Surrogate-model predictions

I41/amd YSi2(103) on P42/mnm TiO2(100) by ML-predicted r2SCAN+rVV10 (remark: this method failed a lab check: work of separation) => W_sep 0.89 J/m2
Fm-3m Co2FeAl(100)/Fm-3m AgBr(100) interface by ML-predicted r2SCAN+rVV10 (remark: this method failed a lab check: work of separation) => W_sep 1.46 J/m2
Pm-3m RuAl(111)/P6/mmm TaB2(10-12) interface by ML-predicted r2SCAN+rVV10 => W_sep 4.81 J/m2
Pa-3 PtP2(110) on Cmc21 BaMgF4(010) by ML-predicted r2SCAN+rVV10 => W_sep 0.48 J/m2